melt-quenched amorphous 37.9Ta2O5–57.1SiO2–5Al2O3 (mol%) by ML-DFT (r2SCAN) (remark: a learned potential made the glass) -> E_form -2.94 eV/atom
melt-quenched amorphous Sc0.37Te0.33Ti0.3O1.21N0.403 by ML-DFT (r2SCAN) (remark: a learned potential made the glass) -> E_form -2.16 eV/atom
melt-quenched amorphous Si0.62Al0.38O1.503N0.205 by ML-DFT (r2SCAN) (remark: a learned potential made the glass) -> E_form -2.71 eV/atom
melt-quenched amorphous As32Sb22S46 by ML-r2SCAN+D3 (remark: a learned potential made the glass) -> E_form -0.07 eV/atom
melt-quenched amorphous Ge16Si24Ga17S28Se15 by ML-r2SCAN+D3 (remark: a learned potential made the glass) -> E_form -0.30 eV/atom
amorphous Si55Ti34Sr11 oxynitride with 8% N by ML-DFT (r2SCAN) (remark: a learned potential made the glass) -> E_form -2.86 eV/atom
amorphous Si57Sc43 oxide by ML-DFT (r2SCAN) (remark: a learned potential made the glass) -> E_form -3.21 eV/atom
melt-quenched amorphous Ga10S68Se22 by ML-r2SCAN+D3 (remark: a learned potential made the glass) -> E_form -0.06 eV/atom
amorphous Sb15Si27As6Se52 by ML-r2SCAN+D3 (remark: a learned potential made the glass) -> E_form -0.22 eV/atom
amorphous As96Hf4 oxynitride with 12% N by ML-DFT (r2SCAN) (remark: a learned potential made the glass) -> E_form -1.69 eV/atom
melt-quenched amorphous Si0.79Ta0.21O1.776N0.219 by ML-DFT (r2SCAN) (remark: a learned potential made the glass) -> E_form -2.66 eV/atom
melt-quenched amorphous As13Al8Te79 by ML-r2SCAN+D3 (remark: a learned potential made the glass) -> E_form 0.04 eV/atom
amorphous Ge85Ta12Dy3 oxynitride with 20% N by ML-DFT (r2SCAN) (remark: a learned potential made the glass) -> E_form -1.89 eV/atom
melt-quenched amorphous Ge33As10Te35Se22 by ML-r2SCAN+D3 (remark: a learned potential made the glass) -> E_form 0.00 eV/atom
melt-quenched amorphous Si0.79Sc0.21O1.65N0.163 by ML-DFT (r2SCAN) (remark: a learned potential made the glass) -> E_form -2.85 eV/atom
melt-quenched amorphous Si0.94Al0.06O1.507N0.309 by ML-DFT (r2SCAN) (remark: a learned potential made the glass) -> E_form -2.53 eV/atom
non-crystalline Ti0.6Si0.4OxNy (N/(N+O) = 0.05) by ML-DFT (r2SCAN) (remark: a learned potential made the glass) -> E_form -2.83 eV/atom
melt-quenched amorphous As34Sb25Se41 by ML-r2SCAN+D3 (remark: a learned potential made the glass) -> E_form -0.03 eV/atom
amorphous Si51Sr49 oxynitride with 11% N by ML-DFT (r2SCAN) (remark: a learned potential made the glass) -> E_form -2.93 eV/atom
melt-quenched amorphous Ge52Te48 by ML-r2SCAN+D3 (remark: a learned potential made the glass) -> E_form 0.06 eV/atom
melt-quenched amorphous Ga0.82Mg0.18O1.079N0.221 by ML-DFT (r2SCAN) (remark: a learned potential made the glass) -> E_form -2.04 eV/atom
melt-quenched amorphous As23Te77 by ML-r2SCAN+D3 (remark: a learned potential made the glass) -> E_form 0.12 eV/atom
melt-quenched amorphous Sb23Ga12Ge28Se37 by ML-r2SCAN+D3 (remark: a learned potential made the glass) -> E_form -0.16 eV/atom
melt-quenched amorphous Si0.91Ta0.09O1.339N0.471 by ML-DFT (r2SCAN) (remark: a learned potential made the glass) -> E_form -2.32 eV/atom
melt-quenched amorphous Ge29Sb5Te55Se11 by ML-r2SCAN+D3 (remark: a learned potential made the glass) -> E_form 0.02 eV/atom
amorphous Ti49Si44Ta7 oxynitride with 29% N by ML-DFT (r2SCAN) (remark: a learned potential made the glass) -> E_form -2.34 eV/atom
amorphous Sr52Pr25As23 oxynitride with 32% N by ML-DFT (r2SCAN) (remark: a learned potential made the glass) -> E_form -2.26 eV/atom
melt-quenched amorphous 68SiO2–17MgO–15SrO (mol%) by ML-DFT (r2SCAN) (remark: a learned potential made the glass) -> E_form -2.99 eV/atom
melt-quenched amorphous Sb37Ga15Se48 by ML-r2SCAN+D3 (remark: a learned potential made the glass) -> E_form -0.27 eV/atom
melt-quenched amorphous Si0.87Sr0.13O1.407N0.309 by ML-DFT (r2SCAN) (remark: a learned potential made the glass) -> E_form -2.58 eV/atom
melt-quenched amorphous Ge43Sb18Se39 by ML-r2SCAN+D3 (remark: a learned potential made the glass) -> E_form -0.05 eV/atom
melt-quenched amorphous 77SiO2–23MgO (mol%) by ML-DFT (r2SCAN) (remark: a learned potential made the glass) -> E_form -2.91 eV/atom